- Ca3Ga2P4 (space group No. 15), antisite gallium on the phosphorus sublattice: ML-HSE06 (remark: further charges may be stable) transition level ε(0/+) measured from the VBM 0.25 eV
- ScAuGe (space group No. 186): ML-r2SCAN (remark: without LO-TO splitting) highest Γ-point phonon frequency 245 cm-1
- Cu, dilute Ca dopant: ML-r2SCAN enthalpy of solution from the pure element 1.51 eV
- (20-1) Cu8Ga2Al surface (space group No. 12): ML-r2SCAN WF 4.57 eV
- non-crystalline Si-Ge-O (cation ratio Si:Ge = 96:4): ML-r2SCAN with HSE06's shift (remark: a learned potential made the glass; this method failed a lab check) estimated band gap energy by the Tauc method 7.11 eV
- FrPaS3 (space group No. 221): ML-r2SCAN+rVV10 K_0 69 GPa
- non-crystalline ZrGeBOx (Zr:Ge:B = 43:31:26): ML-r2SCAN+rVV10 (remark: a learned potential made the glass) mass density (ρ) 4.29 g/cm3
- CsAl4Cd2Te7 (space group No. 15), temperature: 300: ML-r2SCAN average lattice thermal conductivity κ_L at room temperature without isotope scattering (Boltzmann transport equation, r2SCAN) 0.56 W/(m·K)